Q: What does ML-r2SCAN give for Rh₅Ag₅Se₄O₆ [Pna2₁, orthorhombic] (temperature: 300 K)?
A: The lattice thermal conductivity κ_l in the absence of isotopic disorder is 1.04 W m⁻¹ K⁻¹.

Q: What does ML-RPBE give for the (011) surface of Cu3ZrSe4 [Amm2]?
A: The DFT-RPBE adsorption energy E_ads of C is 3.85 eV.

Q: What does ML-r2SCAN give for Ba2In2Ag5Bi2 [Cmmm]?
A: The estimated E_gap is 0.00 eV.

Task: estimate the ML-PBEsol result for a (0001)-oriented AuMo₃B₂ surface [P-3m1, trigonal].
Answer: work function 4.82 eV

Task: estimate the ML-r2SCAN result for TaRh5Ga4 [Pmm2].
Answer: bulk modulus B 217 GPa

Q: What does ML-r2SCAN give for the (0001) surface of HSn [P6/mmm]?
A: The work function is 4.15 eV.

Task: estimate the ML-r2SCAN+rVV10 result for amorphous Si77Fe23 oxynitride with 64% N (remark: a learned potential made the glass).
Answer: Young's modulus E 173 GPa

Q: What does ML-r2SCAN give for the neutral nitrogen vacancy in Tb₂N [P4/nmm, tetragonal] (under nitrogen-rich conditions)?
A: The formation enthalpy is 4.17 eV.

Task: estimate the ML-r2SCAN+rVV10 result for C₈H₁₆ [P2₁/c, monoclinic].
Answer: ΔE_f -0.11 eV/atom

Task: estimate the ML-r2SCAN result for the Ca impurity in Ti at T = 900 K.
Answer: grain boundary segregation free energy -0.31 eV

Task: estimate the ML-r2SCAN+rVV10 result for a (132)-oriented Hf₃Ti₂O₁₀ surface [Cmm2, orthorhombic].
Answer: specific surface energy 1.39 J/m²

Task: estimate the ML model of a learned potential result for amorphous Si74Sc18La8 oxide.
Answer: density (d) 2.75 g/cm3

Q: What does ML-HSE06 give for NH4Fe(HPO3)2 [P63mc]?
A: The ε_inf is 2.89.

Task: estimate the ML-r2SCAN result for AuBi₅Na₂O₁₁ [C2, monoclinic].
Answer: m_h 3.18 m0

Task: estimate the ML-r2SCAN+rVV10 result for a (0001)-oriented Zn₂BaF₆ surface [P-31m, trigonal].
Answer: ionization energy 6.00 eV

Task: estimate the ML-HSE06 result for a sodium-for-barium substitution in barium monotelluride (BaTe) [Fm-3m, cubic] (remark: further charges may be stable).
Answer: E(0/-) - E_VBM 0.17 eV

Task: estimate the ML-r2SCAN result for NbPtSi on 6H-SiC(0001).
Answer: interfacial energy 1.98 J/m²

Task: estimate the ML-r2SCAN+rVV10 result for NiBa₂As₃ [Fmmm, orthorhombic].
Answer: bulk modulus B 56 GPa

Task: estimate the ML-r2SCAN result for a dilute Fe solute in Au [Fm-3m].
Answer: dissolution energy from the elemental solute 0.48 eV

Task: estimate the ML-r2SCAN with HSE06's shift result for amorphous 39ZrO₂·32SrO·29HfO₂ (remark: a learned potential made the glass; this method failed a lab check).
Answer: estimated Tauc bandgap E_g 5.34 eV

Q: What does ML-r2SCAN give for InBi₂Se₄ [R-3m, rhombohedral]?
A: The bulk modulus B is 27.3 GPa.

Task: estimate the ML-r2SCAN result for a (001)-oriented Cu₃Ti₁₆LaN₁₁ surface [C2/m, monoclinic].
Answer: work function 2.55 eV

Task: estimate the ML-r2SCAN+rVV10 result for potassium metathiosilicate (K₂SiS₃) [C2/m, monoclinic].
Answer: estimated E_gap 3.26 eV

Q: What does ML-HSE06 give for HgS2O6Cl2 [P-1]?
A: The estimated E_gap is 4.13 eV.